- rhombohedral MnFe₅₃ (space group R32), (101̄4) face: ML-r2SCAN+rVV10 work function 4.07 eV
- rhombohedral C₉H₂₇Ge₄ (space group R3̄): ML-r2SCAN meta-GGA mean lattice thermal conductivity with one isotope of each element at 300 K by the Boltzmann equation in r2SCAN 1.06 W/(m K)
- Co₄₆Hf₂₆Nb₂₂Si₆ glass: ML-r2SCAN meta-GGA (remark: a learned potential made the glass) formation energy -0.12 eV/atom
- monoclinic TaAlO₄ (space group P2₁/c): ML-HSE06 hybrid DFT electronic permittivity 4.27
- amorphous 28.2Ta₂O₅–50SiO₂–21.8TiO₂ (mol%): ML-r2SCAN+rVV10 (remark: a learned potential made the glass) Young's modulus 78 GPa
- orthorhombic Zn₂PCl (space group Pna2₁), (100) face: ML-r2SCAN meta-GGA surface energy 0.40 J/m2
- orthorhombic In₂Au₃Zn₃ (space group Immm), (114) face: ML-r2SCAN meta-GGA work function 4.38 eV
- rhombohedral RbTbSe₂(101̄1) on top of tetragonal CuInS₂(110): ML-r2SCAN+rVV10 with HSE06 band edges (remark: 4f levels left out) valence offset (film less substrate) -0.18 eV
- amorphous Si₀.₆₉Mg₀.₃₁O₁.₂₇₁N₀.₂₇₉: ML-r2SCAN meta-GGA (remark: a learned potential made the glass) predicted gap with tail states 3.62 eV
- rhombohedral Be₁₃C₅N₂ (space group R3m): ML-r2SCAN meta-GGA bulk modulus 202 GPa
- triclinic Li₆CrF₁₂ (space group P1̄): ML-r2SCAN meta-GGA predicted band gap 0.55 eV
- ML PtSe₂ on an Ag(100) electrode: ML-r2SCAN+rVV10 unrelaxed work of separation 0.91 J/m²